Rough figures, taken from calculations and perturbed at random

Calculations on the Sn_Hf substitutional defect and the La_Hf substitutional defect on neighbouring sites in m-HfO2 with approximate HSE06 yield a binding energy of the neutral pair of 0.45 eV.
With approximate HSE06, we obtain for N on C's site next to P on Si's site in 4H-SiC a binding energy at E_F = the valence band's top of -1.09 eV.
Calculations on the nearest-neighbour configuration of a single C atom replacing B and the B vacancy in hexagonal BN with approximate HSE06 (remark: v_B can rearrange into a lower defect) yield a binding energy (positive if they attract) (C_B(+1) + v_B(-1) → C_B–v_B(0)) of 1.71 eV.
Calculations on a complex of an empty Al lattice site and C at a site normally held by N at nearest-neighbour separation in 2H-AlN with approximate HSE06 (remark: C_N–v_Al(+2) can rearrange into a lower defect; C_N–v_Al(+2) may not be converged; C_N–v_Al can rearrange into a lower defect; v_Al can rearrange into a lower defect) yield a reaction energy gain for C_N(+1) + v_Al(+1) → C_N–v_Al(+2) of 5.73 eV.
Calculations on C on Ga's site next to In on Ga's site in wurtzite GaN with approximate HSE06 yield a pair binding energy at total charge +1 of 0.24 eV.